Estimated by a model fitted to DFT

| crystal | symmetry | system | functional | result |
|---|---|---|---|---|
| monoclinic HfO2 | P21/c | Cu_Hf-Si_Hf complex | ML-estimated HSE06 | pair binding energy (Cu_Hf(-2) + Si_Hf(0) → Cu_Hf–Si_Hf(-2)) 0.99 eV |
| wurtzite GaN | P63mc | extra H atom between lattice sites next to W substituting for Ga | ML-estimated HSE06 | binding energy (positive if they attract) (W_Ga(+1) + H_i(+1) → W_Ga–H_i(+2)) 0.31 eV |